# Surrogate-model predictions for known or invented materials (not calculations)

When the monolayer platinum disulfide/tantalum nitride (110) interface is calculated with ML-r2SCAN+rVV10 with HSE06 band edges (remark: this method failed a lab check), the n-type barrier height is 1.61 eV.